Estimates for ideal, clean interfaces

- MoO$_3$(100) [Pnma]/Sr$_2$Ta$_2$O$_7$(010) [Cmcm] interface: surrogate r2SCAN+rVV10 work of separation W$_{sep}$ 0.35 J/m²